These calculated values have been blurred a little, so none is exact.

Result for the N-on-As substitutional defect at the interface of In0.25Ga0.75As on (001)-oriented GaAs (1.56×10¹⁴ cm⁻²), approximate DFT-r2SCAN level, energy with respect to the main interfacial site when replacing arsenic in the first atomic layer of In0.25Ga0.75As: -0.01 eV.
The predicted complex binding energy (> 0 is attractive) for neutral pair from neutral constituents for the In_Ga-Vac_O complex in monoclinic gallium(III) oxide, using approximate DFT-HSE06, is 0.17 eV.
Next is the junction between PbSnO3 and SrZrxHf1−xO3 (x = 0.75) (substrate: SrHf0.75Ti0.25O3(001)), where approximate dielectric-dependent hybrid + spin-orbit coupling puts the valence band offset of PbSnO3 with respect to SrZr0.75Hf0.25O3 at 1.12 eV.
With approximate DFT-r2SCAN, the activation energy of the diffusion coefficient for diffusion of Cu-site Au via Cu vacancies in fcc copper (Fm-3m, No. 225) is 1.94 eV.
For 1L-GaS in contact with IrO2 (110) (remark: this method failed a lab check: a barrier's change between two contacts, against spectra), the p-type Schottky barrier height at the approximate r2SCAN+rVV10 with HSE06 band edges level of theory is 1.11 eV.
